Machine-learning estimates, not calculations

formula, theory, remark, W_sep [J/m2]
BeO2H2 (101) grown on Mg3Sb2 (10-11), ML-predicted r2SCAN+rVV10, -, 0.62
Pb(001) on AlPO4(10−12) (berlinite structure), ML-predicted r2SCAN+rVV10, this method failed a lab check: a work of adhesion's change between two substrates, 0.25
interface between Ga (010) and scheelite-structured HfGeO4 (112), ML-predicted r2SCAN+rVV10, this method failed a lab check: a work of adhesion's change between two substrates, 1.37
interface between Cu (111) and SiO2 (100) (rutile type), ML-predicted r2SCAN+rVV10, this method failed a lab check: a work of adhesion's change between two substrates, 0.41
P3121 IrGe4(0001) on P6/mmm TaB2(10-12), ML-predicted r2SCAN+rVV10, -, 3.21
SrPd2 (110) grown on trigonal Si3N4 (10-10), ML-predicted r2SCAN+rVV10, this method failed a lab check: work of separation, 2.94
WB (001) grown on CsAu (110), ML-predicted r2SCAN+rVV10, this method failed a lab check: work of separation, 1.11
Nb (110) grown on Ag2BaS2 (10-11), ML-predicted r2SCAN+rVV10, this method failed a lab check: work of separation, 2.12
Nb5Ge3 (101) grown on Mo2N (101), ML-predicted r2SCAN+rVV10, -, 4.62
ZrGe2 (010) grown on SrS (100), ML-predicted r2SCAN+rVV10, this method failed a lab check: work of separation, 0.7
P6/mmm YCu5(10-10) on I4/mmm ZrAl3(001), ML-predicted r2SCAN+rVV10, -, 3
interface between Pd (111) and Y-terminated aluminium diboride-structured YB2 (0001), ML-predicted r2SCAN+rVV10, "this method has passed no lab check, and failed one on pairs that react", 4.4
Sb(0001) on MgB2(10−11) (aluminium diboride structure), ML-predicted r2SCAN+rVV10, "this method has passed no lab check, and failed one on pairs that react", 0.9
Pd(111) on BeAl2O4(101) (olivine structure), ML-predicted r2SCAN+rVV10, this method failed a lab check: a work of adhesion's change between two substrates, 1.38
Ba2NF (01-12) grown on rhombohedral InSe (0001), ML-predicted r2SCAN+rVV10, -, 0.43
Hf5Ge3 (10-10) grown on ZrIr3 (110), ML-predicted r2SCAN+rVV10, -, 5.74
Zr5Te6 (11-20) grown on PtTe2 (0001), ML-predicted r2SCAN+rVV10, -, 0.88
I4122 CdAs2(100) on P4/nmm LaCuOS(101), ML-predicted r2SCAN+rVV10, -, 0.73
FeAl3Si2 (100) grown on tetragonal YSi2 (103), ML-predicted r2SCAN+rVV10, -, 1.72
Pm-3m CoAl(100) on Fm-3m ThSe(100), ML-predicted r2SCAN+rVV10, -, 3.54
I4/mcm Zr2Si(001) on P63/mmc Mg(0001), ML-predicted r2SCAN+rVV10, -, 2.16
I-4 Ni3P(110) on I-42d CuAlTe2(001), ML-predicted r2SCAN+rVV10, this method failed a lab check: work of separation, 0.63
PaAs2 (001) grown on TbZn (100), ML-predicted r2SCAN+rVV10, -, 2.5
Fm-3m ScSb(100) on Cmcm TiSi2(010), ML-predicted r2SCAN+rVV10, -, 1.88